Surrogate-model predictions

Al(100) (Fm-3m)/Hf(0001) (P6₃/mmc) junction
functional: ML-estimated r²SCAN+rVV10
work of separation: 3.69 J/m²

Pa-3 MgSe2(100) on F-43m ZnS(110)
functional: ML-estimated r²SCAN+rVV10
work of separation: 0.39 J/m²

AgCl(100) (Fm-3m)/BaSb₂O₆(10-12) (P-31m) junction
functional: ML-estimated r²SCAN+rVV10
work of separation: 0.7 J/m²

TiRe(100) (Pm-3m)/CdTe(100) (F-43m) junction
functional: ML-estimated r²SCAN+rVV10
remark: this method failed a lab check: work of separation
work of separation: 2.31 J/m²

Nb(110) (Im-3m)/MgGeN₂(010) (Pna2₁) junction
functional: ML-estimated r²SCAN+rVV10
remark: this method failed a lab check: work of separation
work of separation: 2.9 J/m²

Tm(0001) (P6₃/mmc)/KLaO₂(0001) (R-3m) junction
functional: ML-estimated r²SCAN+rVV10
remark: this method failed a lab check: work of separation
work of separation: 0.37 J/m²

Ir₃Si(101) (I4/mcm)/TiSb₂(112) (I4/mcm) junction
functional: ML-estimated r²SCAN+rVV10
work of separation: 3.28 J/m²

Pnnm OsAs2(101) on P4/nmm AcOCl(001)
functional: ML-estimated r²SCAN+rVV10
work of separation: 0.79 J/m²

Sc₄C₃(110) (I-43d)/Cu₂ZnGeS₄(110) (I-42m) junction
functional: ML-estimated r²SCAN+rVV10
work of separation: 2.96 J/m²

CuS(0001) (P6₃/mmc)/ZnSb(001) (Pbca) junction
functional: ML-estimated r²SCAN+rVV10
remark: this method failed a lab check: work of separation
work of separation: 0.84 J/m²

C2/m Pt3Si(10-1) on Pm-3m ScPt3(110)
functional: ML-estimated r²SCAN+rVV10
work of separation: 3.74 J/m²

Ta-terminated TaB₂(0001) with a K(110) overlayer
functional: ML-estimated r²SCAN+rVV10
remark: this method has passed no lab check, and failed one on pairs that react
work of separation: 0.87 J/m²

Mo₂C(101) with a Nb(110) overlayer
functional: ML-estimated r²SCAN+rVV10
remark: this method has passed no lab check, and failed one on pairs that react
work of separation: 4.65 J/m²

GaS(0001) (P6₃/mmc)/Bi₂Se₃(0001) (R-3m) junction
functional: ML-estimated r²SCAN+rVV10
work of separation: 0.21 J/m²

ThTe(111) (Pm-3m)/La₄Ti₃O₁₂(01-12) (R-3) junction
functional: ML-estimated r²SCAN+rVV10
remark: this method failed a lab check: work of separation
work of separation: 2.78 J/m²

BaZrO₃(100) (Pm-3m)/NaCl(100) (Fm-3m) junction
functional: ML-estimated r²SCAN+rVV10
work of separation: 0.62 J/m²